Estimates from a network trained on simulations for real and hypothetical materials:

We ran ML-HSE06 hybrid DFT on Sr2BeN2 in C2/m and found that its electronic dielectric constant is 4.6.

When monoclinic BaGa$_4$O$_7$ in #9 is calculated with ML-r2SCAN+rVV10, the formation energy per atom is -2.3 eV per atom.

We ran ML-r2SCAN+rVV10 with HSE06 band edges on monolayer PdSe2 on NiSi2(111) (remark: this method failed a lab check) and found that its electron injection barrier is 1.0 eV.

When the InGaAs (31.25% In)/InGaP (93.75% In) heterojunction (substrate: GaP$_{0.6875}$Sb$_{0.3125}$(001)) is calculated with ML-HSE06 + spin-orbit coupling (remark: this method failed a lab check), the valence-band offset (first layer minus the second layer) is 0.4 eV.

When cubic Ba$_3$Mg$_3$Te$_2$Se$_4$ in #195 is calculated with ML-r2SCAN+rVV10, the shear elastic modulus is 16 GPa.

When rhombohedral PrAuGa$_2$ in #166 is calculated with ML-r2SCAN meta-GGA, the intraband plasma frequency is 4.0 eV.

When Br in Al at 400 K is calculated with ML-r2SCAN meta-GGA, the free energy of grain boundary segregation is -1.7 eV.

We ran ML-r2SCAN meta-GGA on CaAgSeF in P4/nmm and found that its formation energy per atom is -2.2 eV per atom.

When tetragonal Nd$_2$Er$_3$Rh$_3$NCl$_4$ in #129 is calculated with ML-r2SCAN+D4 (remark: 4f levels left out), the predicted energy band gap is 0.0 eV.

When a (11-20)-oriented surface of hexagonal Hf (hafnium) in #194 is calculated with ML-r2SCAN+D4, the work function φ is 3.3 eV.

We ran an ML model of the study of adsorption in HSE06 (starting from r2SCAN's structures) on an orthorhombic YCu$_3$Zn$_2$(010) slab in #62 and found that its E$_{ads}$(F) from HSE06 is -2.4 eV.

We ran ML-r2SCAN meta-GGA on the Bi_Y–Y_Bi double antisite in orthorhombic Y$_5$Ga$_2$Bi$_2$ in #64 (charge: 0) and found that its antisite pair formation energy (nearby sites) is 4.0 eV.

When Al5Hg5As5Se3S2 in C2/m is calculated with ML-r2SCAN meta-GGA, the ε$_∞$ (r2SCAN) is 9.

We ran ML-r2SCAN meta-GGA on hexagonal Ca$_2$AuMg$_2$P$_3$ in #194 (at 300 K) and found that its isotopically pure κ$_{ph}$ is 3.2 W/m·K.

We ran an ML model of a dielectric-dependent hybrid + spin-orbit coupling on the Sr$_{0.5}$Pb$_{0.5}$Zr$_{0.25}$Ti$_{0.75}$O$_3$/Ba$_{0.5}$Sr$_{0.5}$ZrO$_3$ heterojunction (substrate: LaScO$_3$(001)) (remark: this method failed a lab check) and found that its conduction-band offset (second layer minus the first layer) is 1.5 eV.

We ran ML-r2SCAN meta-GGA on a neutral As vacancy in Sr6C4As in Cmcm (As-rich) and found that its formation energy is 3.1 eV.